formula & symmetry & case & functional & remark & result \\
\hline
V₉CON₇ & P6̄m2 & - & ML-r²SCAN & - & predicted bandgap 0.00 eV \\
LiCrSe2 & R3m & - & ML-r²SCAN and HSE06 & - & ion-clamped dielectric constant 8.2 \\
Fe₁₅ZrP₆₄ & C2 & Fe monovacancy & ML-r²SCAN with HSE06 band edges & further charges may be stable & transition level ε(0/+1) measured from the VBM 0.56 eV \\
In₄Ni₂La₃ & C2/m & - & ML-r²SCAN & - & plasma frequency 2.40 eV \\
Zn4Te3Se & Pmm2 & (001) surface & ML-RPBE & - & hydrogen adsorption energy calculated with the RPBE functional 1.38 eV \\
AlZnCdNaS₄ & Pc & neutral Cd monovacancy, under cadmium-rich conditions & ML-r²SCAN & - & ΔEf 4.21 eV \\
non-crystalline Y–Al–Si–Ti–O (19 at.% Y, 13.2 at.% Al, 4.6 at.% Si, 1.9 at.% Ti and 61.3 at.% O) & - & - & ML-r²SCAN & a learned potential made the glass & formation energy per atom -3.44 eV atom⁻¹ \\
Rb2PtH3 & P2/m & - & ML-r²SCAN & - & electron effective mass m* 0.64 m₀ \\
Pb₂Ba₃N₂ & P2₁/m & - & ML-r²SCAN & - & bulk modulus B0 33.1 GPa \\
Ga₄ZnN₅ (103) surface & I4̄ & - & ML-r²SCAN & - & E_vac − EF 5.64 eV \\
single-layer PtS₂ on a Cu (100) electrode & - & - & ML-r²SCAN+rVV10 with HSE06 band edges & this method failed a lab check & n-type Schottky barrier height 1.03 eV \\
AgCu2SbS4 & I-42m & Cr on Cu's site, in the growth that favours it most & ML-r²SCAN with HSE06 band edges & further charges may be stable & defect formation energy E^f for a mid-gap Fermi level 1.89 eV \\